These calculated values have been blurred a little, so none is exact

Within approximate hybrid DFT (HSE06), Al on Si's site next to Sb on Si's site in diamond cubic Si (space group Fd-3m) is found to have a binding energy for Fermi level at the valence band maximum (energy cost of separating the pair) of 0.82 eV. The Be–Mn complex (Be_i–Mn_Ga) in wurtzite gallium nitride (space group P63mc) was studied in approximate hybrid DFT (HSE06), where its binding energy for Fermi level at the valence band maximum (energy cost of separating the pair) equals -1.2 eV.